# Surrogate-model predictions for known or invented materials

CaGe2B2O8 (P-1); ML-r2SCAN+rVV10; E_coh: 5.93 eV per atom